Within ML-r2SCAN+D3, a-Te-Si-Se (9 at.% Si and 6 at.% Se, balance Te) (remark: a learned potential made the glass) is found to have an E_form of 0.08 eV/atom.
Within ML-DFT (r2SCAN), potassium sodium copper fluoride (KNaCuF6) in P312, #149 (temperature: 300) is found to have an isotope-pure κ_ph at T = 300 K, averaged over directions (BTE, r2SCAN) of 1.22 W/(m K).